Estimates for ideal, clean interfaces

estimated r²SCAN+rVV10 run on P63/mcm Zr5Si3(10-10) on R32 Ni3S2(10-11) finished: work per unit area to separate the interface into two free surfaces = 3.31 J/m²
estimated r²SCAN+rVV10 run on tetragonal TiAl(001) with a tetragonal Zr9S2(001) overlayer finished: work per unit area to separate the interface into two free surfaces = 3.89 J/m²
estimated r²SCAN+rVV10 run on orthorhombic CsPbBr3(010) with a cubic ScS(100) overlayer (remark: this method failed a lab check: work of separation) finished: work per unit area to separate the interface into two free surfaces = 0.66 J/m²
estimated r²SCAN+rVV10 run on cubic C(100) with an orthorhombic KO(110) overlayer finished: work per unit area to separate the interface into two free surfaces = 0.94 J/m²
estimated r²SCAN+rVV10 run on cubic LaSn3(100) with a cubic RhSi(111) overlayer finished: work per unit area to separate the interface into two free surfaces = 2.72 J/m²
estimated r²SCAN+rVV10 run on Y(0001)/B-terminated W2B(001) (remark: this method has passed no lab check, and failed one on pairs that react) finished: reversible work per unit area to separate the interface into two free surfaces = 3.51 J/m²
estimated r²SCAN+rVV10 run on tetragonal CoGa3(111) with a hexagonal Ti2AlN(0001) overlayer finished: work per unit area to separate the interface into two free surfaces = 4.1 J/m²
estimated r²SCAN+rVV10 run on Fd-3m LaRh2(111) on Fm-3m NaF(100) (remark: this method failed a lab check: work of separation) finished: work per unit area to separate the interface into two free surfaces = 0.48 J/m²
estimated r²SCAN+rVV10 run on tetragonal AgInSe2(110) with a tetragonal FePt(101) overlayer (remark: this method failed a lab check: work of separation) finished: work per unit area to separate the interface into two free surfaces = 1.53 J/m²
estimated r²SCAN+rVV10 run on Cu3Au(111)/Ni2Si(100) (remark: this method has passed no lab check, and failed one on pairs that react) finished: reversible work per unit area to separate the interface into two free surfaces = 3 J/m²
estimated r²SCAN+rVV10 run on P-6m2 NbN(10-10) on Fm-3m TbAs(100) finished: work per unit area to separate the interface into two free surfaces = 1.35 J/m²
estimated r²SCAN+rVV10 run on cubic SrS(100) with a cubic PbSe(110) overlayer finished: work per unit area to separate the interface into two free surfaces = 0.47 J/m²
estimated r²SCAN+rVV10 run on cubic Rb2PtCl6(111) with a cubic DyH2(111) overlayer (remark: this method failed a lab check: work of separation) finished: work per unit area to separate the interface into two free surfaces = 1.26 J/m²
estimated r²SCAN+rVV10 run on CuAu(101)/β-silicon nitride-type Si3N4(10−10) (remark: this method failed its lab check) finished: reversible work per unit area to separate the interface into two free surfaces = 1.49 J/m²
estimated r²SCAN+rVV10 run on tetragonal ZnGeP2(110) with a rhombohedral RbTmO2(10-14) overlayer finished: work per unit area to separate the interface into two free surfaces = 0.76 J/m²
estimated r²SCAN+rVV10 run on P6/mmm CoSn(10-10) on P4/nmm ThOSe(001) (remark: this method failed a lab check: work of separation) finished: work per unit area to separate the interface into two free surfaces = 1.1 J/m²
estimated r²SCAN+rVV10 run on orthorhombic BiGaO3(010) with a monoclinic MoO2(10-1) overlayer (remark: this method failed a lab check: work of separation) finished: work per unit area to separate the interface into two free surfaces = 0.59 J/m²
estimated r²SCAN+rVV10 run on trigonal Ta2C(01-11) with an orthorhombic NiB(010) overlayer finished: work per unit area to separate the interface into two free surfaces = 3.83 J/m²
estimated r²SCAN+rVV10 run on Pn-3m Cu2O(111) on Fm-3m Cs2GeF6(111) finished: work per unit area to separate the interface into two free surfaces = 0.33 J/m²
estimated r²SCAN+rVV10 run on cubic ScSe(100) with a tetragonal MoO2(100) overlayer finished: work per unit area to separate the interface into two free surfaces = 1.94 J/m²
estimated r²SCAN+rVV10 run on P4/mbm Nb3Si2(110) on Fd-3m Si(111) (remark: this method failed a lab check: work of separation) finished: work per unit area to separate the interface into two free surfaces = 3.4 J/m²
estimated r²SCAN+rVV10 run on orthorhombic BaAg2(011) with a cubic SmRh(100) overlayer finished: work per unit area to separate the interface into two free surfaces = 2.06 J/m²
estimated r²SCAN+rVV10 run on I4/mmm TaNi2(001) on R-3m LaCuO2(01-12) (remark: this method failed a lab check: work of separation) finished: work per unit area to separate the interface into two free surfaces = 1.94 J/m²
estimated r²SCAN+rVV10 run on cubic YNiBi(110) with a cubic LiBr(100) overlayer finished: work per unit area to separate the interface into two free surfaces = 0.49 J/m²